These calculated values have been blurred a little, so none is exact.

Method: approximate DFT-HSE06; property: (+/0) defect level above the top of the valence band; structure: N on Ge's site next to Sn on Ge's site in diamond-cubic Ge (Fd-3m); value: about -0.13 eV.
Modelling vacancy-assisted diffusion of substitutional Ag on Ta sites in WC-type TaN with approximate DFT-r2SCAN, one finds that the upper limit of the migration energy for three-dimensional diffusion is about 4.4 eV.
The approximate r2SCAN with HSE06 band edges prediction for the n-type Schottky barrier height of a film of HfRh$_3$ on ZnO(0001) (remark: this method failed its lab check) is -0.31 eV.
The entry for largely disordered Al3Pt on amorphous ZrO2 with 4.5 O/nm² between them (remark: a learned potential made the glass) records the approximate DFT-r2SCAN unrelaxed interfacial separation energy per unit area as about 3.34 J/m^2.
Evaluating the formation energy ΔE$_f$ per vacancy for vacancy-assisted diffusion of substitutional Ni on Ta sites in bcc Ta with approximate DFT-r2SCAN gives 3.37 eV.
Within approximate DFT-r2SCAN, the energy of the lowest-lying structure found with net charge +1 and pair distance 4.7 Å, referenced to the closest pair for the In$_{\mathrm{Ga}}$–S$_{\mathrm{As}}$ center in cubic GaAs comes to 0.32 eV.
The approximate DFT-r2SCAN prediction for the activation energy for diffusion (E$_a$) of vacancy-assisted diffusion of substitutional Mo on Pt sites in fcc Pt is 3.00 eV.
The approximate DFT-r2SCAN functional places the energy at the As site in bulk GaAs relative to the main interface site for P replacing As at the interface between Al$_{0.5}$Ga$_{0.5}$As and the GaAs(001) substrate (1.56×10¹⁴ atoms/cm²) at about 0.1 eV.
Method: approximate r2SCAN+rVV10 with HSE06 band edges; property: E$_c$(top layer) - E$_c$(bottom layer); structure: the CdPSe$_3$/In2Se3-tet vdW heterojunction; value: -0.3 eV.
The approximate r2SCAN+rVV10 with HSE06 band edges E$_c$(film) - E$_c$(substrate) for the CaP(10$\bar{1}$0) (P$\bar{6}$2m)/BiFeO$_3$(11$\bar{2}$0) (R3c) heterojunction is about -0.57 eV.
For the shift in the Schottky barrier for electrons of the Ga_Ge defect with 5 Ti, 2 Ge and 2 Si neighbours in amorphous Ti$_{0.50}$(Si,Ge)0.50 at its contact with the Si$_{0.5}$Ge$_{0.5}$ substrate (site 15, wide sample 4), approximate r2SCAN (Ansatz, on VASP's structure) yields about -0.01 eV.
In the case of Mg solute in Rh at 600 K, the solute segregation energy at the strongest trapping site from approximate DFT-r2SCAN is -0.53 eV.
This section concerns the BiOI(001) (P4/nmm)/LaN(100) (Fm$\bar{3}$m) heterojunction, whose E$_v$(film) - E$_v$(substrate) in approximate r2SCAN+rVV10 with HSE06 band edges is -1.8 eV.
In this work, the E$_b$ (positive if bound) for E$_F$ at the CBM for the B$_{\mathrm{Si}}$–P$_{\mathrm{Si}}$ center in 4H-SiC (P6$_3$mc, No. 186) at the approximate DFT-HSE06 level is 0.8 eV.
